Compound, Symmetry, System, Method, Remark, E_form (E_F at midgap) [eV]
monoclinic TiO2, #12, "Nb_Ti, in the growth that favours it most", ML-r2SCAN with HSE06 band edges, further charges may be stable, -0.86